Mn$_{7}$W$_{2}$N$_{9}$ (No. 5) by ML-r2SCAN, from the Fermi surface => mean plasma frequency 0.96 eV